{"formula": "Lu₂O₂(CO₃)", "sg": "Im3̄m", "xc": "ML-r2SCAN and HSE06", "optical birefringence": 0.03}
{"formula": "In2SeS5", "sg": "P1", "xc": "ML-HSE06 hybrid DFT", "optical birefringence": 0.31}
{"formula": "Ba₃Li₃MnIn₂P₅", "sg": "P1", "xc": "ML-r2SCAN and r2SCAN+rVV10", "optical birefringence": 0.14}
{"formula": "CdZrO₃", "sg": "Imma", "xc": "ML-r2SCAN meta-GGA", "optical birefringence": 0.03}
{"formula": "C10H14O2", "sg": "P21/c", "xc": "ML-r2SCAN+U and HSE06", "optical birefringence": 0.16}
{"formula": "Er₃AuPbS₇", "sg": "P6₃", "xc": "ML-r2SCAN meta-GGA", "optical birefringence": 0.06}
{"formula": "Cd₂P₂Se₇", "sg": "C2/m", "xc": "ML-HSE06 hybrid DFT", "optical birefringence": 0.28}
{"formula": "Cs₂RbVFe₃Br₁₅", "sg": "Fm3̄m", "xc": "ML-HSE06 hybrid DFT", "optical birefringence": 0.00}
{"formula": "Fe₂(SeO₃)F₂", "sg": "Pmmm", "xc": "ML-r2SCAN+U and HSE06", "optical birefringence": 0.15}
{"formula": "LiMg(CO₃)(OH)", "sg": "Pmn2₁", "xc": "ML-HSE06 hybrid DFT", "optical birefringence": 0.10}
{"formula": "SrBi2Te4", "sg": "I-42d", "xc": "ML-r2SCAN and r2SCAN+rVV10", "optical birefringence": 0.34}
{"formula": "HgAl₂O₄", "sg": "Fd3̄m", "xc": "ML-HSE06 hybrid DFT", "optical birefringence": 0.00}
{"formula": "Rb₂As₂", "sg": "Pbam", "xc": "ML-HSE06 hybrid DFT", "optical birefringence": 0.65}
{"formula": "Cs3In2Br9", "sg": "R-3c", "xc": "ML-r2SCAN and r2SCAN+rVV10", "optical birefringence": 0.02}
{"formula": "Na₃HgI₅", "sg": "Pbca", "xc": "ML-r2SCAN, of the electrons alone, at long wavelengths", "optical birefringence": 0.06}
{"formula": "CuScGaS3", "sg": "Cm", "xc": "ML-HSE06 hybrid DFT", "optical birefringence": 0.18}
{"formula": "RbLi₆UO₆", "sg": "C2/c", "xc": "ML-r2SCAN and HSE06", "optical birefringence": 0.04}
{"formula": "Cs₂Te₂", "sg": "Pbam", "xc": "ML-HSE06 hybrid DFT", "optical birefringence": 0.42}
{"formula": "ScNbO₃", "sg": "P1", "xc": "ML-HSE06 hybrid DFT", "optical birefringence": 0.61}
{"formula": "MnSb₂Te₄", "sg": "R3̄m", "xc": "ML-HSE06 hybrid DFT", "optical birefringence": 0.90}
{"formula": "SrS₂Ge₂", "sg": "P6₃/mmc", "xc": "ML-r2SCAN, of the electrons alone, at long wavelengths", "optical birefringence": 0.37}
{"formula": "Ba₂FeTaO₆", "sg": "P2₁/c", "xc": "ML-r2SCAN+U and HSE06", "optical birefringence": 0.01}
{"formula": "Cs₂Ti₂S₉", "sg": "P3₁", "xc": "ML-r2SCAN and r2SCAN+rVV10", "optical birefringence": 0.54}
{"formula": "TiBr₂F", "sg": "Immm", "xc": "ML-r2SCAN+U and HSE06", "optical birefringence": 0.38}
{"formula": "ZnSrPb₂O₆", "sg": "I4mm", "xc": "ML-HSE06 hybrid DFT", "optical birefringence": 0.04}
{"formula": "C₁₆H₁₂FeN₈", "sg": "P1̄", "xc": "ML-r2SCAN+rVV10 and HSE06", "optical birefringence": 0.30}
{"formula": "CoV₂O₆", "sg": "P2₁/c", "xc": "ML-r2SCAN+U and HSE06", "optical birefringence": 0.29}
{"formula": "GaHfSe₃", "sg": "P3̄m1", "xc": "ML-HSE06 hybrid DFT", "optical birefringence": 0.48}
{"formula": "NiInMo₂O₈", "sg": "C2/c", "xc": "ML-HSE06 hybrid DFT", "optical birefringence": 0.30}
{"formula": "Zn₂(BSe₃)(SeH)", "sg": "P2₁", "xc": "ML-HSE06 hybrid DFT", "optical birefringence": 0.12}
{"formula": "SrLa₂MgS₅", "sg": "I4/mcm", "xc": "ML-r2SCAN meta-GGA", "optical birefringence": 0.03}
{"formula": "Al₁₂O₁₃", "sg": "P1", "xc": "ML-HSE06 hybrid DFT", "optical birefringence": 0.16}